Estimates, from a fitted model

For each compound: ML-estimated enthalpy of formation [eV per atom]; ML-estimated thermal conductivity [W/mK]; ML-estimated Debye temperature [K]; ML-estimated modulus of elasticity [GPa]
SnP₂ | -0.13 15.0 308 83
Ti₄Sn | -0.30 3.88 346 128
Cr₀.₈MnS₀.₂O₄ | -1.9 4.44 423 81
SSiO4 | -2.1 5.4 429 59
BaRb4S3 | -1.5 1.30 170 25.1
GaMg3As2YO11 | -2.6 2.68 527 150
SbPbF7 | -2.4 1.03 237 49.5
Ca₆CuSe₄S₃ | -2.0 1.95 321 79